Surrogate-model predictions

Q: What does ML-predicted HSE06 give for the V_Si-Na_i pair in silicon (remark: shallow levels aren't counted)?
A: The thermodynamic 0/-1 level above the valence band is 0.69 eV.

Task: estimate the surrogate HSE06 result for the S_N-Be_i complex in wurtzite GaN (remark: shallow levels aren't counted).
Answer: transition level above valence band (+3/+1) 2.82 eV

Task: estimate the ML-predicted HSE06 result for the K_i-K_i complex in θ-Al2O3 (remark: shallow levels aren't counted).
Answer: position of the +2/0 level above the VBM 5.61 eV

Task: estimate the ML-estimated HSE06 result for a Nb atom occupying a Hf site paired with a Ta atom occupying a Hf site in monoclinic HfO2 (remark: shallow levels aren't counted).
Answer: transition level above valence band (+2/+1) 3.55 eV

Task: estimate the ML-HSE06 result for Zn occupying one Zr site with substitutional B on the Zr site as its nearest neighbour in monoclinic ZrO2 (space group P21/c) (remark: shallow levels aren't counted).
Answer: transition level above valence band (-1/-3) 1.7 eV

Q: What does ML-HSE06 give for the As_N substitutional defect and substitutional As on the N site side by side in wurtzite AlN (remark: shallow levels aren't counted)?
A: The transition level above valence band (+3/+2) is 0.29 eV.

Task: estimate the ML-predicted HSE06 result for Cr on C's site next to P on C's site in diamond (C) (remark: shallow levels aren't counted).
Answer: transition level above valence band (+2/+1) 1.05 eV

Q: What does ML-HSE06 give for a nearest-neighbor pair of Sc substituting for Si and Cd on the Si site in HfSiO4 (space group I41/amd) (remark: shallow levels aren't counted)?
A: The transition level above valence band (-2/-3) is 2.31 eV.

Task: estimate the ML-estimated HSE06 result for As occupying one Si site as a nearest neighbour of one Bi atom in place of a host Si atom in 4H-SiC (remark: shallow levels aren't counted).
Answer: transition level above valence band (+2/0) 1.99 eV

Q: What does estimated HSE06 give for B on Zn's site next to Ca on Ga's site in InGaZnO4 (space group P2/m) (an ordered alloy) (remark: shallow levels aren't counted)?
A: The position of the +1/0 level above the VBM is 0.45 eV.

Task: estimate the surrogate HSE06 result for a Cu_Si substitution next to Mg in place of one Si atom in quartz (SiO2) (space group P3221) (remark: shallow levels aren't counted).
Answer: position of the -4/-5 level above the VBM 6.04 eV

Task: estimate the ML-predicted HSE06 result for one S atom in place of a host O atom adjacent to substitutional Mo on the Ga site in monoclinic Ga2O3 (remark: shallow levels aren't counted).
Answer: +5/+3 level, VBM-referenced 0.88 eV

Task: estimate the ML-estimated HSE06 result for the nearest-neighbour pair of substitutional P on the Hf site and a single K interstitial in HfZrO4 (space group Pc) (an ordered alloy) (remark: shallow levels aren't counted).
Answer: ε(0/-2) − E_V 4.72 eV